Estimates, from a fitted model

Columns: ML-estimated Debye temperature [K]; ML-estimated room-temperature thermal conductivity [W/m·K]
Hf(SO4)2 is 439 3.65
Pr0.08Nd0.92 is 157 8.7
NaZnVO4 (Pnma) is 419 2.27
LaSi2Ir is 313 18.7
Nb0.06Ti0.94Se2 is 228 3.41
La3Rh4Ge13 is 301 13.5
P0.95Mg0.05 is 374 6.4
NdIr is 183 22.9